Output of a DFT surrogate for materials that may not exist

compound  symmetry  theory  highest plasma frequency [eV]
Ca6SrSb2  P-62m  ML-r²SCAN+rVV10  2.00
monoclinic Cd₂CuPd₆  #12  ML-DFT-r2SCAN  4.96
hexagonal In₅Ir₂Ti₄  #191  ML-DFT-r2SCAN  2.86
La8InGaGe  C2/m  ML-DFT-r2SCAN  2.60
tetragonal Ge₃Zr₅  #140  ML-DFT-r2SCAN  2.85
tetragonal NNiPtSc₂  #123  ML-DFT-r2SCAN  5.67
tetragonal Ba₃Cu₄Zr  #123  ML-DFT-r2SCAN  4.06
tetragonal Al₄Mg₅Zn  #123  ML-DFT-r2SCAN  9.00
orthorhombic Co₄NiPt  #47  ML-DFT-r2SCAN  6.68
hexagonal Ca₆RuSb₂  #189  ML-r²SCAN+rVV10  1.54
orthorhombic Ge₂Zn  #63  ML-DFT-r2SCAN  5.39
monoclinic Bi₄Ge₁₆In₃Sn₉  #11  ML-DFT-r2SCAN  3.08
rhombohedral AlCoFe₇Sn  #160  ML-DFT-r2SCAN  5.12
tetragonal BiPd₃  #123  ML-DFT-r2SCAN  5.03
orthorhombic Cs₁₅F₄₂Hg₉Mn₂  #69  ML-DFT-r2SCAN  0.54
orthorhombic B₆Ca₃Rh₈  #69  ML-DFT-r2SCAN  3.57
Ag4BiSbPd9Rh9  P4/mmm  ML-DFT-r2SCAN  4.23
hexagonal Ba₂Sb₈Sr₄Zr₃  #194  ML-r²SCAN+rVV10  1.63
tetragonal RhSe₂Y₃  #139  ML-r²SCAN+rVV10  4.17
Ca2Rh2AlSn3  Cm  ML-DFT-r2SCAN  4.97
YMg4Zn2  P42/mnm  ML-DFT-r2SCAN  4.60
orthorhombic Ir₆NbZn₅  #65  ML-DFT-r2SCAN  5.45
monoclinic Ag₂Cu₄Ga₃  #12  ML-DFT-r2SCAN  7.48
tetragonal Al₄Mo₂Zr  #139  ML-DFT-r2SCAN  3.52
Ca3YAl8  R3m  ML-DFT-r2SCAN  4.85
Ba3MgTl  Cmcm  ML-r²SCAN+rVV10  2.66
orthorhombic AuBa₃Ga₂LiPt₃  #65  ML-DFT-r2SCAN  3.49
monoclinic Al₆B₄Mg₈SnTi₃  #6  ML-DFT-r2SCAN  4.13
orthorhombic Fe₃N₄Tl₉Zn₄  #61  ML-DFT-r2SCAN  2.40
orthorhombic Ag₅BiMg₆  #71  ML-DFT-r2SCAN  5.89
orthorhombic Al₅Co₂Sc  #71  ML-DFT-r2SCAN  4.72
Zr2RhFe3  R-3m  ML-DFT-r2SCAN  3.56